Estimates for ideal, clean interfaces

| Formula | Method | Remark | Work of separation (WoS) [J m-2] |
|---|---|---|---|
| film of rhombohedral BiAlO3(11-20) on C-type Dy2O3(110) | ML-estimated r2SCAN+rVV10 | - | 2.18 |
| Fm-3m Ca(110) on P63mc ZnO(11-20) | ML-estimated r2SCAN+rVV10 | this method failed a lab check: work of separation | 1.97 |
| film of trigonal TiTe2(0001) on orthorhombic SrGa2Te4(110) | ML-estimated r2SCAN+rVV10 | this method failed a lab check: work of separation | 0.24 |
| P-3m1 SiTe2(01-11) on Fm-3m GeTe(100) | ML-estimated r2SCAN+rVV10 | this method failed a lab check: work of separation | 0.25 |
| film of NaCl-type ThSe(100) on trigonal Ag2BaS2(10-11) | ML-estimated r2SCAN+rVV10 | this method failed a lab check: work of separation | 0.86 |
| P213 PdGa(100) on P21/m Ta2Se3(10-1) | ML-estimated r2SCAN+rVV10 | - | 0.84 |
| Fd-3m La2Sn2O7(100) on I41/a SrMoO4(001) | ML-estimated r2SCAN+rVV10 | - | 1.16 |
| film of hexagonal Zr5Al3C(10-10) on hexagonal Ta2AlC(0001) | ML-estimated r2SCAN+rVV10 | - | 4.42 |
| Fm-3m Rb2Se(111) on R-3c Ga2O3(0001) | ML-estimated r2SCAN+rVV10 | - | 0.79 |
| film of orthorhombic ScSi(001) on fcc Pt(110) | ML-estimated r2SCAN+rVV10 | - | 5.03 |
| film of hexagonal YGa2(10-11) on hcp Os(0001) | ML-estimated r2SCAN+rVV10 | - | 3.52 |
| film of orthorhombic ScGe(010) on cubic SrN2O6(100) | ML-estimated r2SCAN+rVV10 | this method failed a lab check: work of separation | 2.76 |
| film of orthorhombic AuSn4(010) on cubic BP(100) | ML-estimated r2SCAN+rVV10 | this method failed a lab check: work of separation | 1.89 |
| film of chalcopyrite CaGeN2(110) on scheelite CaWO4(001) | ML-estimated r2SCAN+rVV10 | - | 1.07 |
| film of trigonal PtSe2(0001) on CsCl-type YbIn(100) | ML-estimated r2SCAN+rVV10 | - | 1.72 |
| Pnma Cr3C2(001) on I41/a SrZnF4(001) | ML-estimated r2SCAN+rVV10 | this method failed a lab check: work of separation | 1.36 |